Estimates, from a fitted model

Working with Br1 Ir3 O4? Remember its ML-estimated band gap is 0.58 eV.
the nickel iron sulfide Ni$_{0.95}$Fe$_{0.05}$S$_2$ [Pa$\bar{3}$, #205] has an ML-estimated fundamental band gap of approximately 0.60 electron volts.
EuAg$_2$Si$_{0.04}$Ge$_{0.96}$Se$_4$ — ML-estimated band gap: 1.43 eV
The ML-estimated fundamental gap of the calcium iron oxide Ca$_{0.99}$Fe$_{0.01}$O is close to 4.53 electron volts.
Actually the ML-estimated bandgap of As2Se0.1Te2.9 is 0.38 eV.
For comparison, Cu0.89Ga1.11Se1.9 has an ML-estimated energy gap of 1.03 electron-volts.
The room-temperature ML-estimated band gap for As$_{0.8}$P$_{0.2}$ is approximately 0.51 eV.
The ML-estimated fundamental gap of the gadolinium magnesium silver phosphide GdMgAgP$_2$ is of order 1.1 eV.
We study GdB(PO4)2, whose ML-estimated fundamental band gap is 7.67 electron-volts.
Meanwhile, the ML-estimated band gap of Ce2O2C0.99Cu0.01N2 is 3.2 electron-volts.
Hg6 O22 Si5 Y6 has an ML-estimated band gap of approximately 3.8 electron-volts.
Update: Bi$_4$Si$_{2.97}$Ti$_{0.03}$O$_{12}$ ML-estimated band gap is 4.14 eV.
The ML-estimated band gap energy of Cr2Te0.01Se2.99 (P-31c) is 0.72 eV.
Key facts about Dy3BMoO9 [P63]
• ML-estimated fundamental gap: 3.8 electron volts
// Cl3 Cu1 I1 Rb2: ML-estimated band gap is 1.50 electronvolts
The ML-estimated band-gap energy of Ge1 Li2 Mg1 S4 (I$\bar{4}$, #82) is usually quoted as 3.58 eV.